# Approximate values from a learned model for real and hypothetical materials (not simulated directly)

ML-r²SCAN+rVV10 with HSE06 band edges run on Zn(0001) in contact with GaPO4(01−12) (berlinite structure) finished: φ_Bn = 2.13 eV
ML-r²SCAN+rVV10 with HSE06 band edges run on Pt3Sn(111) in contact with KBr(110) (rock salt structure) finished: φ_Bn = 2.93 eV
ML-r²SCAN+rVV10 with HSE06 band edges run on Re(0001) on SrHfO3(001) (orthorhombic perovskite structure) finished: φ_Bn = 1.84 eV
ML-r²SCAN+rVV10 with HSE06 band edges run on Na(110) in contact with Si2N2O(110) (sinoite structure) finished: φ_Bn = 3.15 eV